Calculated results with some random noise added

Crystal; Space group; Case; Method; 0/-1 ionization level above the VBM [eV]
HfO2; Pca21; Zr on Hf's site; approximate HSE06; 5.43